Mg3Be7H20 (Pc) was studied in ML-HSE06, where its electronic dielectric constant equals 3.16.
the Si0.75Ge0.125Sn0.125/Si1−xGex (x = 0.28125) heterojunction (substrate: Si(001)) was studied in ML-HSE06 + spin-orbit coupling (remark: this method failed a lab check), where its CBO (Si0.71875Ge0.28125 relative to Si0.75Ge0.125Sn0.125) equals 0.09 eV.